Surrogate-model predictions

{"formula": "Nb₄AlC₃(0001) [P6₃/mmc] deposited on TaC(100) [Fm3̄m]", "xc": "ML-predicted r²SCAN+rVV10", "interface separation energy [J m-2]": 3.6}
{"formula": "MoO₂(101) [P4₂/mnm] deposited on FeNi₃(111) [Pm3̄m]", "xc": "ML-predicted r²SCAN+rVV10", "interface separation energy [J m-2]": 2.3}
{"formula": "ScPd₃(100) [Pm3̄m] deposited on LaCu₂(101̄1) [P6/mmm]", "xc": "ML-predicted r²SCAN+rVV10", "interface separation energy [J m-2]": 3.1}
{"formula": "Nb(110) deposited on rock salt-type TaN(110)", "xc": "ML-predicted r²SCAN+rVV10", "remark": "this method has passed no lab check, and failed one on pairs that react", "work of interfacial separation per unit area [J m-2]": 4.2}
{"formula": "LaCd(110) [Pm3̄m] deposited on BaZnF₄(110) [Cmc2₁]", "xc": "ML-predicted r²SCAN+rVV10", "remark": "this method failed a lab check: work of separation", "interface separation energy [J m-2]": 1.7}
{"formula": "SrSn(111) [Cmcm] deposited on W(110) [Im3̄m]", "xc": "ML-predicted r²SCAN+rVV10", "interface separation energy [J m-2]": 2.4}
{"formula": "VH₂(111) [Fm3̄m] deposited on CdZnTe₂(100) [P4̄m2] [zincblende (110)]", "xc": "ML-predicted r²SCAN+rVV10", "remark": "this method failed a lab check: work of separation", "interface separation energy [J m-2]": 0.6}
{"formula": "ScNi₂(100) [Fd3̄m] deposited on YB₂(101̄1) [P6/mmm]", "xc": "ML-predicted r²SCAN+rVV10", "interface separation energy [J m-2]": 3.4}
{"formula": "TaNi₂(110) [I4/mmm] deposited on Ti₃O(0001) [P3̄1c]", "xc": "ML-predicted r²SCAN+rVV10", "interface separation energy [J m-2]": 4.7}
{"formula": "Y(0001) on PdSi(111) (MnP structure)", "xc": "ML-predicted r²SCAN+rVV10", "remark": "this method has passed no lab check, and failed one on pairs that react", "work of interfacial separation per unit area [J m-2]": 3.3}
{"formula": "SrAg₅(101̄0) [P6/mmm] deposited on Co(0001) [P6₃/mmc]", "xc": "ML-predicted r²SCAN+rVV10", "interface separation energy [J m-2]": 2.2}
{"formula": "TbMg(110) [Pm3̄m] deposited on TaB₂(101̄1) [P6/mmm]", "xc": "ML-predicted r²SCAN+rVV10", "interface separation energy [J m-2]": 2.7}
{"formula": "Ni₃Si(110) [Pm3̄m] deposited on MoO₂(101) [P4₂/mnm]", "xc": "ML-predicted r²SCAN+rVV10", "interface separation energy [J m-2]": 2.8}
{"formula": "Fm-3m Co2MnSi(111) on P-3m1 CaZn2P2(0001)", "xc": "ML-predicted r²SCAN+rVV10", "remark": "this method failed a lab check: work of separation", "interface separation energy [J m-2]": 3.1}
{"formula": "P63/mmc InGaO3(0001) on P63/mmc AgCoO2(0001)", "xc": "ML-predicted r²SCAN+rVV10", "interface separation energy [J m-2]": 1.3}
{"formula": "K(110) deposited on BaWO₄(101)", "xc": "ML-predicted r²SCAN+rVV10", "remark": "this method failed a lab check: a work of adhesion's change between two substrates", "work of interfacial separation per unit area [J m-2]": 0.6}